Surrogate-model predictions

YB$_{2}$ (10$\bar{1}$1) (aluminium diboride structure) with a Ca (111) overlayer by ML-r2SCAN+rVV10 (remark: this method has passed no lab check, and failed one on pairs that react) -> interfacial cleavage energy 1.65 J/m2
Pm-3m SrTl(110) on P63/mmc Mg(0001) by ML-r2SCAN+rVV10 -> work of separation (WoS) 1.17 J/m2
P213 PtAl(100) on Cmce P(010) by ML-r2SCAN+rVV10 (remark: this method failed a lab check: work of separation) -> work of separation (WoS) 1.11 J/m2
cubic BeS (110) grown on cubic GeTe (110) by ML-r2SCAN+rVV10 -> work of separation (WoS) 0.32 J/m2
C-terminated Ti$_{3}$AlC (111) (antiperovskite structure) with an Ir (111) overlayer by ML-r2SCAN+rVV10 (remark: this method has passed no lab check, and failed one on pairs that react) -> interfacial cleavage energy 5.13 J/m2
C-terminated Ti$_{3}$AlC (001) (antiperovskite structure) with a Cu (001) overlayer by ML-r2SCAN+rVV10 (remark: this method has passed no lab check, and failed one on pairs that react) -> interfacial cleavage energy 2.87 J/m2
rhombohedral Ba$_{3}$As$_{2}$O$_{8}$ (01$\bar{1}$2) grown on cubic Cu$_{3}$VSe$_{4}$ (110) by ML-r2SCAN+rVV10 -> work of separation (WoS) 1 J/m2
Zr-terminated SrZrO$_{3}$ (010) (orthorhombic perovskite structure) with a Ce (111) overlayer by ML-r2SCAN+rVV10 (remark: this method failed a lab check: a work of adhesion's change between two substrates) -> interfacial cleavage energy 1.67 J/m2